These calculated values have been blurred a little, so none is exact.

This section concerns an arsenic atom occupying a tellurium lattice site in zinc-blende CdTe (F-43m) (remark: the host may rearrange around As_Te(+1)), whose transition level above valence band (+1/-1) in approximate HSE06 is about -0.12 eV.
Approximate HSE06 puts the transition level above valence band (+1/0) for a beryllium atom occupying a silicon lattice site paired with an interstitial fluorine atom in 4H-SiC (remark: the host may rearrange around Be_Si–F_i(+1); Be_Si–F_i can rearrange into a lower defect) at 0.65 eV.
With exchange and correlation described by approximate r²SCAN, the transition level above valence band (+1/-1) for a phosphorus atom occupying a silicon lattice site in hafnon (HfSiO4) is 4.75 eV.
In the approximate PBE0 description of a magnesium monovacancy in B1 MgO, the transition level above valence band (0/-1) is 1.53 eV.
Within approximate PBE0, the transition level above valence band (-1/-2) for a titanium atom occupying a hafnium lattice site paired with an yttrium atom occupying a zirconium lattice site in hafnium zirconium oxide HfZrO4 (Pc, alloy with ordered site occupancy) comes to about 4.38 eV.
The approximate PBE0 functional places the transition level above valence band (+8/+6) for a carbon atom occupying an oxygen lattice site paired with a carbon atom occupying an oxygen lattice site in m-ZrO2 (remark: C_O–C_O(+8) has rearranged away from the named sites; C_O–C_O(+8) may not be converged; C_O–C_O(+6) may not be converged; a level of C_O–C_O may be missing) at 0.9 eV.
Within approximate HSE06, the transition level above valence band (+2/0) for a zirconium atom occupying a lanthanum lattice site paired with an interstitial hydrogen atom in A-type La2O3 comes to about 3.6 eV.
In approximate r²SCAN, the transition level above valence band (-1/-2) associated with a calcium atom occupying an yttrium lattice site paired with an oxygen monovacancy in bixbyite Y2O3 (remark: at or just beyond a band edge in HSE06) is 4.48 eV.
We consider Ga on Si's site next to Ga on Si's site in α-quartz SiO2 (P3221) (remark: the host may rearrange around Ga_Si–Ga_Si(+1)), for which the approximate HSE06 transition level above valence band (+1/0) is 0.64 eV.
Question: For a phosphorus atom occupying a silicon lattice site paired with a nitrogen monovacancy in beta-Si3N4 (P6_3/m) (remark: P_Si–v_N can rearrange into a lower defect), what is the transition level above valence band (+2/0) in approximate HSE06? Answer: about 1.99 eV.
Using approximate PBE0, we find that the transition level above valence band (0/-1) for a hafnium atom occupying a lanthanum lattice site paired with an interstitial hydrogen atom in A-La2O3 (remark: a level of Hf_La–H_i(-1) may be missing) is about 5.8 eV.
The value we adopt for the approximate HSE06 transition level above valence band (0/-1) of a silicon atom occupying an aluminum lattice site paired with a titanium atom occupying an aluminum lattice site in wurtzite AlN is 5.96 eV.
